Q: What does ML-DFT (r2SCAN) give for Ba8Zn3OF20 in P-3m1?
A: The electronic permittivity by r2SCAN is 2.52.

Task: estimate the ML-r²SCAN with HSE06 band edges result for Cl on O's site in ScAlO3 in Pnma (remark: further charges may be stable).
Answer: transition level above valence band (+1/0) 5.85 eV

Task: estimate the ML-r²SCAN with HSE06 band edges result for Er on Ca's site in Ca3SiO in Pm-3m (in the growth that favours it most) (remark: further charges may be stable).
Answer: formation energy with Fermi level in mid gap 0.36 eV

Q: What does ML-r²SCAN+rVV10 give for CuAu(101) on MgB2(10−11) (aluminium diboride structure) (remark: this method failed a lab check)?
A: The work of separation is 2.56 J/m².

Task: estimate the ML-hybrid DFT (HSE06) result for Lu3HfV3TcB16 in Pm.
Answer: formation energy -0.78 eV/atom

Task: estimate the ML-r²SCAN with HSE06 band edges result for Sc3CoC4 on a BP(001) substrate (remark: this method failed a lab check).
Answer: electron barrier 0.84 eV

Task: estimate the ML-r²SCAN+rVV10 result for the neutral B vacancy in (BrCl4)(BCl4) in Pbcm (boron-rich environment).
Answer: formation energy 4.06 eV

Q: What does ML-r²SCANh give for Pb7SnGe16O40 in Cm?
A: The formation energy is -1.68 eV/atom.

Q: What does ML-r²SCAN+U give for CoIn2GeO6 in R3?
A: The bulk modulus is 184 GPa.

Task: estimate the ML-DFT (r2SCAN) result for zinc in iridium at 400 K.
Answer: free energy of segregation to grain boundaries -0.34 eV

Q: What does ML-r²SCAN+D3 give for amorphous Sb30As29S21Se20 (remark: a learned potential made the glass)?
A: The predicted gap without tail states is 1.43 eV.

Q: What does ML-DFT-PBEsol give for Pd2Au7 in P-31m?
A: The bulk modulus is 177 GPa.

Task: estimate the ML-r²SCAN+rVV10 with HSE06 band edges result for Fm-3m Ir(110) on Fm-3m BaSe(100), fit 2 (remark: this method failed a lab check).
Answer: electron barrier 0.67 eV

Task: estimate the ML-DFT (r2SCAN) result for Fe64Co18B18 metallic glass (remark: a learned potential made the glass).
Answer: formation energy 0.03 eV/atom

Q: What does ML-r²SCAN+rVV10 give for CsRb2TlAt4 in R-3m?
A: The hole mass is 2.35 m_e.

Task: estimate the ML-DFT (r2SCAN) result for a-Al0.45Hf0.2Si0.2Ta0.15O1.611N0.159 (remark: a learned potential made the glass).
Answer: static dielectric constant 10.9

Task: estimate the ML-r²SCAN+rVV10 with HSE06 band edges result for the monolayer SnS2/Os(10-10) interface (remark: this method failed a lab check).
Answer: electron barrier 0.84 eV

Q: What does ML-DFT (r2SCAN) give for amorphous Sb78Ta18La4 oxide (remark: a learned potential made the glass)?
A: The formation energy is -2.01 eV/atom.

Q: What does ML-r²SCAN+rVV10 with HSE06 band edges give for the Zr-ended CaZrO3(010) (orthorhombic perovskite type)/TiN(001) interface?
A: The electron barrier is 1.41 eV.

Q: What does ML-DFT (r2SCAN) give for Sc13Si6Pt3 in R3?
A: The bulk modulus is 97 GPa.

Task: estimate the ML model of the study of a defect (r²SCAN+rVV10, against HSE06's band edges) result for interstitial H in Na2SiSe3 in P21/c (remark: further charges may be stable).
Answer: defect's formation energy in mid-gap, under the growth that favours it 1.66 eV

Q: What does ML-r²SCAN+rVV10 with HSE06 band edges give for Pm-3m YbIn(111) on 4H SiC(0001)A (remark: this method failed a lab check)?
A: The electron barrier is 1.84 eV.

Q: What does ML-DFT (r2SCAN) give for La6Nb3Au in P21/m?
A: The plasma frequency is 1.79 eV.

Task: estimate the ML-r²SCAN+rVV10 result for amorphous Co58Mg35Ca7 oxide (remark: a learned potential made the glass).
Answer: formation energy -2.15 eV/atom